Crystal, Symmetry, Case, Theory, Remark, Result
Zr2AuB2, Cmmm, -, ML-r²SCAN, -, Re(ε) at 633 nm 1.6
Ba2SrCu2MgO6, P4/mmm, -, ML-r²SCAN, -, largest gap in the vibrational density of states (VDOS) 1 cm^-1
monoclinic Sr6Y4Pu3CoO21, "Pm, #6", -, ML-r²SCAN, -, net magnetic moment μ 0.066 Bohr magnetons per atom
orthorhombic Mn2Co4Ga, "Pmmn, #59", -, ML-r²SCAN, -, volume per atom 11.9 A^3/atom
monoclinic Hg2PI2, "C2/m, #12", -, ML-r²SCAN+rVV10 and r²SCAN, -, electron polaron effective mass 0.367 m_0
monoclinic Ti6Sn7Pb7O40, "Cc, #9", -, ML-r²SCAN+U, -, θ_Debye 457 K
Cu2CdSiTe3S, Cm, -, ML-r²SCAN, -, refractive index n 3.11
orthorhombic BiPt2Rh, "Cmmm, #65", -, ML-r²SCAN, -, ε2 at 0.75 eV excluding the intraband (Drude) term 46.7
SbAsS3, P-4, -, ML-r²SCAN+rVV10, -, density ρ 3.71 g/cm³
orthorhombic Zr5Co5Si6, "Amm2, #38", -, ML-r²SCAN, -, ε2 at 1 eV excluding the intraband (Drude) term 28.4
orthorhombic MnTl2Si2As2S11, "P212121, #19", -, ML-r²SCAN+rVV10 and r²SCAN, -, binding energy E_pol of a hole polaron 80 meV
triclinic Ca2ZnSb2O8, "P1, #1", -, ML-r²SCAN, -, vibrational free energy F_vib at T = 600 K -49 meV per atom
Fm-3m NbN(100) on Pmn21 Te2SO7(010), -, -, ML-r²SCAN+rVV10 with HSE06 band edges, this method failed a lab check, p-type barrier height 2.96 eV
Sr2CuCaO2Se2, P3m1, -, ML-r²SCAN, -, heat capacity per unit mass at constant volume and 298 K 0.390 J/(g K)
BAs (111)A/ZnO (0001)A, -, -, ML-r²SCAN+rVV10 with HSE06 band edges, -, conduction band offset ΔEc (positive if lower in ZnO) 1.59 eV
rhombohedral Cu3NbTeSe3, "R3m, #160", at 300 K, ML-r²SCAN, -, κph ∥ c 5.0 W/mK
tetragonal Tm3Co2Si2As3Pt4, "P4/mbm, #127", -, ML-r²SCAN, -, RMS Fermi velocity 4.19 ×10⁵ m/s
Fe(110) on OsB2(110) (ruthenium diboride structure), -, -, ML-r²SCAN+rVV10, this method failed a lab check, Wad (capped at 2γ_metal) 4.65 J m⁻²
Ca2CuZn3, P63/mmc, -, ML-r²SCAN, -, unscreened plasma energy (minimum over polarisation directions) 4.64 eV
monoclinic Pt2SeO3, "C2/m, #12", at 300 K, ML-r²SCAN+rVV10, -, CV 2.26 MJ/(m³ K)
trigonal AlSF, "P3m1, #156", -, ML-r²SCAN shifted to the HSE06 gap, -, estimated offset of the absorption onset above the band gap 0.516 eV
MgRh2CuB, P4/mmm, -, ML-r²SCAN, -, ε2 at 2 eV excluding the intraband (Drude) term 21.5
Li2O2, P-62m, -, ML-r²SCAN+rVV10 and r²SCAN, -, max. energy harvesting FoM 0.92 GPa
monoclinic Tb2DyO3F3, "P21/c, #14", -, ML-r²SCAN, -, polaron binding energy for electrons 196 meV